Learned estimates of DFT results for real and hypothetical materials (not first-principles results).

Compound & Symmetry & Case & Method & Remark & Result \\
\hline
Li5Zn15Po3 & P-3 & neutral Li vacancy (V(Li)), Li-rich conditions & ML-DFT-r2SCAN & - & energy of formation 1.02 eV \\
HfAl3ZnNi7 & Pmmm & - & ML-DFT-r2SCAN & - & modulus of rigidity 74 GPa \\
amorphous As33Se65S2 & - & - & ML-r²SCAN with HSE06's shift & a learned potential made the glass; this method failed a lab check & predicted Tauc gap 1.55 eV \\
MgBe4S5 & Cmc2_1 & - & ML-r²SCAN, averaged at 300 K, over all directions & - & mean hole effective mass mh* 1.04 mₑ \\
UZr2Se6 & P-31m & - & ML-r²SCAN+rVV10 & - & effective hole mass 1.39 mₑ \\
amorphous Hf57Y32Si11 oxide & - & - & ML-r²SCAN+rVV10 & a learned potential made the glass & ΔE_form -3.71 eV atom⁻¹ \\
Ho5Os4Si10 & P4/mbm & - & ML-DFT-r2SCAN & - & K0 144 GPa \\
Ga2Al5ScO12 & P-1 & (100) facet & ML-DFT-r2SCAN & - & valence band maximum below the vacuum level 7.21 eV \\